compound; theory; remark; predicted Tauc gap [eV]
non-crystalline Sb-Se-Ta (40 at.% Se and 15 at.% Ta, balance Sb); ML-r²SCAN with HSE06's shift; "a learned potential made the glass; this method failed a lab check"; 0.91
amorphous Y91B9 oxynitride with 71% N; ML-r²SCAN with HSE06's shift; "a learned potential made the glass; this method failed a lab check"; 2.79
amorphous Ta87Zn13 oxide; ML-r²SCAN with HSE06's shift; "a learned potential made the glass; this method failed a lab check"; 4.67
non-crystalline (Nb0.58P0.42)2O5; ML-r²SCAN with HSE06's shift; "a learned potential made the glass; this method failed a lab check"; 4.22
non-crystalline P-Mg-Nb-O (cation ratio P:Mg:Nb = 90:5:5); ML-r²SCAN with HSE06's shift; "a learned potential made the glass; this method failed a lab check"; 5.03
non-crystalline tungsten lanthanum oxide (W0.53La0.47O2.295); ML-r²SCAN with HSE06's shift; "a learned potential made the glass; this method failed a lab check"; 4.44
amorphous La82Mg18 oxide; ML-r²SCAN with HSE06's shift; "a learned potential made the glass; this method failed a lab check"; 4.88
non-crystalline Te-Se-Ge (28 at.% Se and 8 at.% Ge, balance Te); ML-r²SCAN with HSE06's shift; "a learned potential made the glass; this method failed a lab check"; 0.68
amorphous Bi57Ti31Hf12 oxide; ML-r²SCAN with HSE06's shift; "a learned potential made the glass; this method failed a lab check"; 3.57
non-crystalline La-As-In-Ge (27 at.% As, 21 at.% In and 15 at.% Ge, balance La); ML-r²SCAN with HSE06's shift; "a learned potential made the glass; this method failed a lab check"; 1.60
non-crystalline La42O48.2N9.9; ML-r²SCAN with HSE06's shift; "a learned potential made the glass; this method failed a lab check"; 3.04
non-crystalline (Ga0.88La0.12)2O3; ML-r²SCAN with HSE06's shift; "a learned potential made the glass; this method failed a lab check"; 3.83